1. ZrH12C18SeF6 [P-1]: ML-r2SCAN+rVV10 hole mass 3.8 m_e
2. CaCs₂GeBr₆ [No. 225]: ML-r2SCAN+rVV10 hole mass 1.22 m_e
3. Nb₂Li₃Na₃O₈ [No. 12]: ML-r2SCAN meta-GGA hole mass 4.0 m_e
4. CsNiO2 [I-42d]: ML-r2SCAN meta-GGA hole mass 3.6 m_e
5. KCuF₇ [No. 62]: ML-r2SCAN meta-GGA hole mass 11.5 m_e
6. Li4NiSi2O7 [Cc]: ML-r2SCAN+U hole mass 14.8 m_e
7. CdAl12Sn5O24 [P1]: ML-r2SCAN meta-GGA hole mass 4.6 m_e
8. TaPbLaO₆ [No. 149]: ML-r2SCAN meta-GGA hole mass 4.1 m_e
9. Ba3Na6Hf2Si6TeO25 [C2/c]: ML-r2SCAN meta-GGA hole mass 10.5 m_e
10. Sn₂ZnLi₂B₂S₈ [No. 1]: ML-r2SCAN meta-GGA hole mass 1.49 m_e
11. H35C28SN2O8 [P21]: ML-r2SCAN+rVV10 hole mass 16.6 m_e
12. HfSnP₂O₈ [No. 12]: ML-r2SCAN meta-GGA hole mass 3.3 m_e
13. SnNa₂Cs₃P₃ [No. 64]: ML-r2SCAN+rVV10 hole mass 2.24 m_e
14. AgYCaTeSe₂ [No. 63]: ML-r2SCAN+rVV10 hole mass 0.55 m_e
15. NiSrLi₂H₆ [No. 12]: ML-r2SCAN meta-GGA hole mass 0.83 m_e
16. C₂₈H₃₂CaN₂O₄P₂S₄ [No. 2]: ML-r2SCAN+rVV10 hole mass 13.3 m_e